Formula & Space group & Case & Method & Remark & Result \\
\hline
triclinic Cl$_4$GaHg & No. 2 & - & ML-r2SCAN+rVV10 & - & effective hole mass 4.6 m0 \\
orthorhombic CdO$_3$Pr & No. 67 & - & ML-DFT-r2SCAN & - & ε(0) 16.3 \\
monolayer SnSe on CuZn(110) & - & - & ML-r2SCAN+rVV10 & - & ideal work of separation (unrelaxed) 0.96 J/m^2 \\
amorphous Zr$_{0.67}$Si$_{0.14}$Ta$_{0.12}$Co$_{0.07}$ & - & - & ML-DFT-r2SCAN & a learned potential made the glass & formation energy -0.18 eV atom⁻¹ \\
Yb$_3$Si$_5$–GaN(0001) interface & - & - & ML-DFT-r2SCAN & - & interfacial energy per unit area (γ$_{int}$) 1.01 J/m^2 \\
PtPb$_4$–ZnS(110) interface & - & - & ML-DFT-r2SCAN & - & interfacial energy per unit area (γ$_{int}$) 0.65 J/m^2 \\
monoclinic AlCs$_{10}$F$_{34}$Sb$_7$ & No. 14 & - & ML-DFT-r2SCAN & - & electronic part of the relative permittivity (ε$_{el}$) 2.36 \\
hexagonal B$_3$NO$_3$ & No. 176 & point defect $\mathrm{Ge_{B}}$ & ML-r2SCAN with HSE06 band edges & further charges may be stable & transition level ε(1+/0) measured from the VBM 3.19 eV \\
Rh & - & dilute Te dopant & ML-DFT-r2SCAN & - & solution energy E$_{sol}$ (elemental solute reference) 0.37 eV \\
tetragonal La$_2$Mn$_5$Ti & No. 140 & Mn vacancy ($\mathrm{V_{Mn}}$) diffusion, path: the easiest & ML-r2SCAN on a learned potential's paths & - & migration energy ΔE$_m$ 0.74 eV \\
rhombohedral BaO$_2$Zn & No. 166 & point defect $\mathrm{Ni_{Ba}}$ & ML-r2SCAN with HSE06 band edges & further charges may be stable & transition level ε(1+/0) measured from the VBM 1.01 eV \\
Ba4N2HBr & R-3m & (0001) surface & ML-DFT-r2SCAN & - & valence band maximum below the vacuum level 4.39 eV \\
tetragonal CuMn$_2$Nb$_3$ & No. 123 & - & ML-DFT-r2SCAN & - & modulus of elasticity in shear 67 GPa \\
Hf9Ta4Nb2Si3 & P63/mmc & - & ML-DFT-r2SCAN & without LO-TO splitting & maximum zone-center phonon frequency (no LO-TO splitting) 308 cm-1 \\
hexagonal Cu$_3$In & No. 194 & (11$\bar{2}$0)-oriented surface & ML-DFT-r2SCAN & - & specific surface energy 1.16 J/m^2 \\
ekanite (Ca$_2$O$_{20}$Si$_8$Th) & - & point defect $\mathrm{F_{i}}$, in the growth that favours it most & ML-r2SCAN with HSE06 band edges & further charges may be stable & formation energy (E$_F$ = E$_g$/2) 0.61 eV \\